Estimates, from a fitted model

Columns: ML-estimated band gap [eV]; ML-estimated formation enthalpy [eV atom⁻¹]; ML-estimated Debye temperature [K]; ML-estimated total thermal conductivity [W/(m K)]; ML-estimated bulk modulus [GPa]
titanium(IV) sulfite is 3.15 -1.9 322 2.68 23
P21/m Ba2SiSe2Te2 is 2.17 -1.5 164 0.80 29
Tl2Cd3Te4 is 1.30 -0.40 129 0.50 24
Yb0.1Dy1.9O2ZrN2 is 2.52 -2.8 435 3.04 170
KBiSe2O6 is 3.66 -1.3 235 0.99 31
LiCdAs is 0.60 -0.55 299 4.37 52
P0.98Sb0.02PbSe3 is 1.84 -0.34 159 0.76 34
In8S0.96Te14.04 is 0.98 -0.36 158 0.58 24